Estimates, from a fitted model

Columns: ML-estimated θ_D [K]; ML-estimated Young's modulus [GPa]
CaP₂Cu₂ 357, 128
NdNiAs₂ 296, 124
tetragonal GdFSi (I4/mmm, No. 139) 357, 127
Li₀.₉Cu₀.₁Pd₂Ge 245, 93
MnGe₂Pr 296, 113
BaOGe 262, 71
Nb₁.₈₆Zr₀.₁₄AlC 548, 278
SrCo4B (P6/mmm) 352, 138
CeNiIr 210, 133
Sn₀.₂Te₀.₃₁Pb₀.₈Se₀.₆₉ 180, 64
Ni₀.₇Rh₀.₃ 439, 236
BRhPt 292, 202
Eu13Co14 (C2/m) 173, 46.5
La3Co4Sn11.22In1.78 256, 110
MoHf2 218, 121
Sr3MnBi5 140, 43.0
Sn₂Pd₀.₉Cu₀.₁ 206, 78
VAs₀.₆B₀.₄ 532, 265
cubic TlScSe₂O₂₀H₂₄ (Pa3̄, No. 205) 297, 24.9
La₀.₁₆Nd₀.₈₄Pd₃P 242, 120
NiSb₂Se 237, 87
tetragonal VSnGa₂ (I4/mmm, No. 139) 328, 138
Zr₅Cl₂₄ 170, 17.2
ErGaNi 278, 108